# Surrogate-model predictions for possibly hypothetical materials

We ran ML-r2SCAN+rVV10 on ZnSrS2 in Pnma (remark: without LO-TO splitting) and found that its highest phonon wavenumber at q = 0 (without LO–TO splitting) is 379 cm^-1.
We ran ML-r2SCAN on BaYCuSeS2 in Cmcm (remark: without LO-TO splitting) and found that its highest phonon wavenumber at q = 0 (without LO–TO splitting) is 279 cm^-1.
We ran ML-r2SCAN+U on CuCs2O2 in P6/mmm (remark: without LO-TO splitting) and found that its highest phonon wavenumber at q = 0 (without LO–TO splitting) is 640 cm^-1.
When ScLiSi2O6 in Cm is calculated with ML-r2SCAN+U (remark: without LO-TO splitting), the highest phonon wavenumber at q = 0 (without LO–TO splitting) is 1087 cm^-1.
When Ca5K2Cs8Br20 in R3 is calculated with ML-r2SCAN+rVV10 (remark: without LO-TO splitting), the highest phonon wavenumber at q = 0 (without LO–TO splitting) is 228 cm^-1.
We ran ML-r2SCAN+U on NiMgK2F6 in Fm-3m (remark: without LO-TO splitting) and found that its highest phonon wavenumber at q = 0 (without LO–TO splitting) is 528 cm^-1.
When BeGe2P2 in P-4 is calculated with ML-r2SCANh (remark: without LO-TO splitting), the highest phonon wavenumber at q = 0 (without LO–TO splitting) is 562 cm^-1.
When AlF in P4/mmm is calculated with ML-r2SCAN (remark: without LO-TO splitting), the highest phonon wavenumber at q = 0 (without LO–TO splitting) is 477 cm^-1.
When Li2NiC6 in P4/mmm is calculated with ML-HSE06 (remark: without LO-TO splitting), the highest phonon wavenumber at q = 0 (without LO–TO splitting) is 2129 cm^-1.
We ran ML-PBE0 on Al2CdSrO5 in C2 (remark: without LO-TO splitting) and found that its highest phonon wavenumber at q = 0 (without LO–TO splitting) is 859 cm^-1.
When MgSr3P2O9 in P-3m1 is calculated with ML-r2SCAN (remark: without LO-TO splitting), the highest phonon wavenumber at q = 0 (without LO–TO splitting) is 943 cm^-1.
When Cr3Tl3SrBa2F18 in Cm is calculated with ML-r2SCAN+U (remark: without LO-TO splitting), the highest phonon wavenumber at q = 0 (without LO–TO splitting) is 577 cm^-1.
When NaGeS2 in P-1 is calculated with ML-HSEsol (remark: without LO-TO splitting), the highest phonon wavenumber at q = 0 (without LO–TO splitting) is 442 cm^-1.
We ran ML-PBEsol+U on Na5OsO6 in C2/m (remark: without LO-TO splitting) and found that its highest phonon wavenumber at q = 0 (without LO–TO splitting) is 724 cm^-1.
We ran ML-r2SCAN on VCsO3 in C2 (remark: without LO-TO splitting) and found that its highest phonon wavenumber at q = 0 (without LO–TO splitting) is 952 cm^-1.
We ran ML-r2SCAN0 on DyK2F5 in Pnma (remark: without LO-TO splitting) and found that its highest phonon wavenumber at q = 0 (without LO–TO splitting) is 470 cm^-1.